Estimated by a model fitted to DFT

With ML-estimated HSE06, we obtain for In_i diffusion in diamond-cubic Si (charge state -1) a migration barrier of 1.25 eV.
With surrogate HSE06, we obtain for a defect pair of a Mo dopant on a Hf site and Cr at an interstitial site in monoclinic HfO2 (P21/c, no. 14) (remark: shallow levels aren't counted) a (−/2−) level relative to the valence band maximum of 5 eV.
With estimated HSE06, we obtain for a defect pair of an As dopant on an O site and N at an interstitial site in baddeleyite (ZrO2) an E_bind (As_O^{•••••} + N_i^{••} -> (As_O-N_i)^{•••••••}, positive = bound) of -0.64 eV.
Calculations on a defect pair of a Be dopant on a Si site and N at an interstitial site in 4H-SiC with ML-HSE06 yield an E_bind (neutral defects, positive = bound) of 3.46 eV.
Calculations on a defect pair of a Be dopant on a Ga site and a Hf dopant on a Ga site in zinc-blende GaAs (F-43m, no. 216) with ML-predicted HSE06 yield an E_bind (neutral defects, positive = bound) of 1.67 eV.
Calculations on a defect pair of a Ge dopant on an Al site and Cr at an interstitial site in corundum (Al2O3) with ML-predicted HSE06 yield an E_bind (neutral defects, positive = bound) of 1.68 eV.
Calculations on a defect pair of Cu at an interstitial site and H at an interstitial site in α-quartz SiO2 (P3221, no. 154) with ML-predicted HSE06 (remark: shallow levels aren't counted) yield a (2+/0) level relative to the valence band maximum of 3.42 eV.
Calculations on a defect pair of a C dopant on a N site and F at an interstitial site in alpha-GaN with ML-predicted HSE06 yield an E_bind (C_N^{×} + F_i′ -> (C_N-F_i)′, positive = bound) of 0.63 eV.
Calculations on a defect pair of an Y dopant on a Hf site and interstitial O in ordered Hf0.5Zr0.5O2 (Pc, no. 7) (modeled as an ordered alloy) with ML-predicted HSE06 (remark: shallow levels aren't counted) yield a (+/−) level relative to the valence band maximum of 1.16 eV.
Calculations on a defect pair of a Mn dopant on a Zn site and H at an interstitial site in wurtzite ZnO (P63mc, no. 186) with ML-estimated HSE06 yield an E_bind (EF at the CBM, positive = bound) of 0.2 eV.
Calculations on a defect pair of a La dopant on a Ga site and vanadium at an interstitial site in monoclinic Ga2O3 with ML-HSE06 (remark: shallow levels aren't counted) yield a (+/0) level relative to the valence band maximum of 3.92 eV.
With ML-HSE06, we obtain for Be on In's site next to Fe on Zn's site in InGaZnO4 (P2/m) (an ordered alloy) (remark: shallow levels aren't counted) a (0/−) level relative to the valence band maximum of 2.54 eV.
Calculations on Ta_i diffusion in zircon-type HfSiO4 (charge state +3) with ML-predicted HSE06 yield a migration barrier of 0.72 eV.
With ML-predicted HSE06, we obtain for N on O's site next to Na on Zr's site in ZrSiO4 (I41/amd) (remark: shallow levels aren't counted) a (2−/3−) level relative to the valence band maximum of 2.68 eV.